# Approximate values from a learned model for real and hypothetical materials

rhombohedral Sr2Ag2SeSF2 (R3m, No. 160), O on the F site (OF)
functional: an ML model of the study of a defect (r2SCAN+rVV10, against HSE06's band edges)
remark: further charges may be stable
defect formation energy at mid-gap under the most favorable growth conditions: 0.38 eV

interface between Y (0001) and MnP-type IrSi (010)
functional: ML-r2SCAN+rVV10
remark: this method failed a lab check
work of separation W_sep: 4.11 J/m²

N-terminated diamond (111) covered by CoSi2
functional: ML-r2SCAN meta-GGA
energy per unit interface area: 4.83 J/m²

Pm-3m HoRh(100) on Pmc21 ScAlN2(100) [wurtzite (11-20)]
functional: ML-r2SCAN+rVV10 with HSE06 band edges
remark: this method failed a lab check; 4f levels left out
electron barrier height: 2.04 eV

monoclinic sodium cuprate(III) (C2/m, No. 12), neutral vacancy on the O sublattice (VO), O-rich
functional: ML-r2SCAN meta-GGA
ΔEf: 2.10 eV

cubic YSc3O6 (Ia-3, No. 206), Mn on the Sc site (MnSc), in the growth that favours it most
functional: ML-r2SCAN with HSE06 band edges
remark: further charges may be stable
ΔHf (EF = E_VBM + Eg/2): 0.68 eV

Si18H30CdN4O6S2 (P-1)
functional: ML-r2SCAN+rVV10
B0: 12.7 GPa

monoclinic GaSi3N5 (Cm, No. 8), Ni on the Si site (NiSi)
functional: ML-r2SCAN with HSE06 band edges
remark: further charges may be stable
acceptor ionization energy (0/−): 1.27 eV